At the ML-DFT-PBEsol level, V6Ga5Ni4O20 (P-1) shows an electronic permittivity of 7.05. At the ML-r²SCAN+U level, Zn₂MnSbO₆ (No. 1) shows a mean electron effective mass of 3.6 m_e. According to ML-r²SCAN+rVV10, Ge₁₆Se₆Te₇₈ glass (remark: a learned potential made the glass) has a formation energy of 0.07 eV/atom. At the ML-r²SCAN+rVV10 with HSE06 band edges level, copper (111)/barium fluoride (110) shows an electron barrier of 4.08 eV. According to an ML model of a learned potential, As₁₃Ge₂₆S₆₁ glass has a density of 2.77 g/cm³. At the ML-r²SCAN with HSE06's shift level, amorphous Al65Hf27Si5La3 oxynitride with 67% N (remark: a learned potential made the glass; this method failed a lab check) shows an estimated Tauc gap of 3.80 eV. At the ML-r²SCAN+rVV10 with HSE06 band edges level, Fddd Ag2SO4(011) on F-43m GaP(110) shows a valence offset (film less substrate) of -1.78 eV. At the ML-r²SCAN+U level, Sr₂Cr(PO₄)₂·2H₂O (No. 2) shows an estimated band gap of 2.52 eV.